compound, theory, remark, result
"film of cubic ZrO2(110) on tetragonal CuInSe2(101), lattice match 3", ML-r2SCAN+rVV10 with HSE06 band edges, -, valence band offset ΔEv (positive if lower in CuInSe2) -2.65 eV
film of tetragonal HfO2(101) on zinc-blende BeTe(110), ML-r2SCAN+rVV10 with HSE06 band edges, -, valence band offset ΔEv (positive if lower in BeTe) -3.81 eV
film of triclinic Te3SeO8(001) on cubic SiGe(110), ML-r2SCAN+rVV10 with HSE06 band edges, -, valence band offset ΔEv (positive if lower in SiGe) -2.60 eV
"R-3 ZnTiO3(0001) on Fm-3m PbSe(110), fit 2", ML-r2SCAN+rVV10 with HSE06 band edges, -, valence band offset ΔEv (positive if lower in PbSe) -2.69 eV
film of perovskite LaRhO3(110) on α-BiNbO4(100), ML-r2SCAN+rVV10 with HSE06 band edges, -, valence band offset ΔEv (positive if lower in BiNbO4) 1.48 eV
film of tetragonal Bi2O2Se(112) on zinc-blende ZnTe(100), ML-r2SCAN+rVV10 with HSE06 band edges, -, valence band offset ΔEv (positive if lower in ZnTe) -1.09 eV
Cmcm La3TaO7(001) on Fm-3m LiF(100), ML-r2SCAN+rVV10 with HSE06 band edges, -, valence band offset ΔEv (positive if lower in LiF) 3.43 eV
R3m MoS2(0001) on I-42d MgGeP2(110), ML-r2SCAN+rVV10 with HSE06 band edges, -, valence band offset ΔEv (positive if lower in MgGeP2) 0.12 eV
film of cubic GaSb(110) on tetragonal CuAlS2(110), ML-r2SCAN+rVV10 with HSE06 band edges, -, valence band offset ΔEv (positive if lower in CuAlS2) 1.31 eV
film of zinc-blende ZnTe(110) on cubic BP(110), ML-r2SCAN+rVV10 with HSE06 band edges, -, valence band offset ΔEv (positive if lower in BP) -0.27 eV
film of hexagonal GaN(10-10) on rhombohedral CuRhO2(01-12), ML-r2SCAN+rVV10 with HSE06 band edges, -, valence band offset ΔEv (positive if lower in CuRhO2) -0.70 eV
"P42/nmc HfO2(101) on Pm-3m KHgF3(100), fit 2", ML-r2SCAN+rVV10 with HSE06 band edges, -, valence band offset ΔEv (positive if lower in KHgF3) -0.23 eV
film of trigonal BiPO4(10-10) on rock-salt CdO(100), ML-r2SCAN+rVV10 with HSE06 band edges, -, valence band offset ΔEv (positive if lower in CdO) -1.58 eV
film of half-Heusler YNiSb(100) on monoclinic Nb2O5(111), ML-r2SCAN+rVV10 with HSE06 band edges, -, valence band offset ΔEv (positive if lower in Nb2O5) 3.83 eV
film of tetragonal ZnF2(101) on trigonal Ge2Sb2Te5(0001), ML-r2SCAN+rVV10 with HSE06 band edges, -, valence band offset ΔEv (positive if lower in Ge2Sb2Te5) -4.65 eV
film of orthorhombic Bi2TeO6(010) on eulytite-type Bi4Ge3O12(100), ML-r2SCAN+rVV10 with HSE06 band edges, -, valence band offset ΔEv (positive if lower in Bi4Ge3O12) -0.15 eV
"film of hexagonal MoTe2(0001) on rhombohedral Y6WO12(10-11), lattice match 2", ML-r2SCAN+rVV10 with HSE06 band edges, -, valence band offset ΔEv (positive if lower in Y6WO12) 2.09 eV
film of cubic BAs(110) on trigonal BaMg2Sb2(0001), ML-r2SCAN+rVV10 with HSE06 band edges, -, valence band offset ΔEv (positive if lower in BaMg2Sb2) -0.25 eV
R-3m RbLuS2(0001) on Pca21 HfO2(100), ML-r2SCAN+rVV10 with HSE06 band edges, -, valence band offset ΔEv (positive if lower in HfO2) 5.18 eV
film of cubic La2O3(110) on cubic RbI(110), ML-r2SCAN+rVV10 with HSE06 band edges, -, valence band offset ΔEv (positive if lower in RbI) 0.18 eV
R-3m RbTbSe2(0001) on R-3m Ge4As2Te7(0001), ML-r2SCAN+rVV10 with HSE06 band edges, 4f levels left out, valence band offset ΔEv (positive if lower in Ge4As2Te7) 0.17 eV
film of monoclinic Cu2SiSe3(010) on cubic RbHgF3(100), ML-r2SCAN+rVV10 with HSE06 band edges, -, valence band offset ΔEv (positive if lower in RbHgF3) 1.32 eV
film of α-AlAsO4(0001) on monoclinic ZrSe3(001), ML-r2SCAN+rVV10 with HSE06 band edges, -, valence band offset ΔEv (positive if lower in ZrSe3) -2.57 eV
film of rhombohedral Sb2Te3(0001) on monoclinic Ga2O3(100), ML-r2SCAN+rVV10 with HSE06 band edges, -, valence band offset ΔEv (positive if lower in Ga2O3) 3.08 eV
"film of tetragonal Rb2HgO2(101) on hexagonal CaIn2P2(10-12), lattice match 2", ML-r2SCAN+rVV10 with HSE06 band edges, -, valence band offset ΔEv (positive if lower in CaIn2P2) -2.87 eV
film of cubic NaCl(110) on tetragonal LuPO4(100), ML-r2SCAN+rVV10 with HSE06 band edges, -, valence band offset ΔEv (positive if lower in LuPO4) 0.31 eV
film of β-PbF2(110) on α-SrBr2(001), ML-r2SCAN+rVV10 with HSE06 band edges, -, valence band offset ΔEv (positive if lower in SrBr2) -1.03 eV
P42/mnm TiO2(100) on R-3m Ca2AsI(0001), ML-r2SCAN+rVV10 with HSE06 band edges, -, valence band offset ΔEv (positive if lower in Ca2AsI) -2.62 eV
film of rhombohedral Al2O3(0001) on tetragonal Ga2AsP(001) [zincblende (100)], ML-r2SCAN+rVV10 with HSE06 band edges, -, valence band offset ΔEv (positive if lower in Ga2AsP) -3.19 eV
"film of orthorhombic La2TiO5(001) on tetragonal MgF2(110), lattice match 2", ML-r2SCAN+rVV10 with HSE06 band edges, -, valence band offset ΔEv (positive if lower in MgF2) 3.39 eV
I-4 Hg2GeSe4(001) on Fm-3m YN(100), ML-r2SCAN+rVV10 with HSE06 band edges, -, valence band offset ΔEv (positive if lower in YN) -0.58 eV
film of tetragonal Ag2BaGeS4(001) on hexagonal BaNiO3(10-10), ML-r2SCAN+rVV10 with HSE06 band edges, -, valence band offset ΔEv (positive if lower in BaNiO3) 1.40 eV